Surrogate-model predictions.

ZnIr2S4(100) surface [#12]
functional: ML-r2SCAN+rVV10
IP: 4.76 eV

CuSc2F8·2H2O [C2/c]
functional: ML-r2SCAN+U and HSE06
total (electronic + ionic) dielectric constant: 8.2

Cu6ZnAl [P-6m2]
functional: ML-r2SCAN
plasma frequency: 7.86 eV

Sc6AlAs8O3 [#164]
functional: ML-r2SCAN
compression modulus: 89 GPa

glassy Si0.85Al0.15O1.73N0.13
functional: ML-r2SCAN
remark: a learned potential made the glass
energy of formation: -2.77 eV/atom

crystalline HfWN2 gate on a-HfO2, with 2 interfacial O atoms per nm²
functional: ML-r2SCAN
remark: a learned potential made the glass
unrelaxed work of adhesion: 4.21 J m⁻²

Na4HgP2 [#166]
functional: ML-HSE06
optical dielectric constant: 5.17

Y9AlGe3S21 [R3], (01-15) surface
functional: ML-r2SCAN+rVV10
surface energy: 0.81 J m⁻²

Ti2Pd2InBi [I-42d], (001) surface, from the bulk band edges
functional: ML-HSE06
IP: 4.37 eV

BaTiF6(010) surface [#43], from the bulk band edges
functional: ML-HSE06
IP: 10.80 eV

Ca2SnTe3 [Immm]
functional: ML-r2SCAN+rVV10
compression modulus: 42.7 GPa

glassy Hf0.39Ge0.34Y0.27O1.266N0.4
functional: ML-r2SCAN with HSE06's shift
remark: a learned potential made the glass; this method failed a lab check
estimated E_Tauc: 3.93 eV

TaSbF10 [#2]
functional: ML-r2SCAN+rVV10
shear modulus μ: 10.2 GPa

SrZnHg3S4O13 [#63], neutral Zn monovacancy, Zn-rich chemical potentials
functional: ML-r2SCAN
energy of formation: 5.30 eV

CoAl(110) on ZnF2(110) (rutile structure)
functional: ML-r2SCAN+rVV10 with HSE06 band edges
n-SBH: 1.40 eV

CaTa7Ti14Cu5Te14 [#10]
functional: ML-r2SCAN
formation energy: -0.59 eV/atom

Y2PdRh3Ge4 [#115]
functional: ML-r2SCAN
plasma frequency: 4.20 eV

CaMoO4 [I41/amd], (101) surface, from the bulk band edges
functional: ML-HSE06
IP: 7.36 eV

ML BiOBr on a Rh(100) electrode
functional: ML-r2SCAN+rVV10
rigid work of separation: 0.76 J m⁻²

Tl4CoO4 [P-1]
functional: ML-HSE06
estimated electronic band gap: 1.69 eV

2L-ZrTeSe
functional: ML-r2SCAN+rVV10
remark: this method failed a lab check
interlayer separation energy: 0.295 J m⁻²

CaGaAg3Te3Se [#62]
functional: ML-r2SCAN+rVV10
remark: without LO-TO splitting
highest Γ-point phonon frequency: 244 cm^-1

Rh3Sn2Ti3P6 [#217]
functional: ML-r2SCAN
shear modulus μ: 60 GPa

SrMgSn3 [I-4m2]
functional: ML-r2SCAN
compression modulus: 40.6 GPa

Au3Nb gate on a-SiO2
functional: ML-r2SCAN
remark: a learned potential made the glass; this method failed a lab check
effective metal work function: 4.55 eV

Co3Fe gate on a-HfSiO4
functional: ML-r2SCAN
remark: a learned potential made the glass; this method failed a lab check
effective metal work function: 4.45 eV

glassy Si0.45Al0.29Sc0.2Y0.06O0.917N0.539
functional: an ML model of a learned potential
mass per unit volume: 3.18 g/cc

Na2Mg5Sn3 [#139]
functional: ML-r2SCAN
shear modulus μ: 18.7 GPa

Ba3SrZnHg3Se8 [#13]
functional: ML-HSE06
optical dielectric constant: 5.94

AlTiO3(101) surface [#2]
functional: ML-r2SCAN
surface energy: 1.48 J m⁻²

Sr5ZrMn4InB5 [#123]
functional: ML-r2SCAN
formation energy: -0.20 eV/atom

CuScCr4S8 [F-43m], (110) surface
functional: ML-r2SCAN
IP: 5.54 eV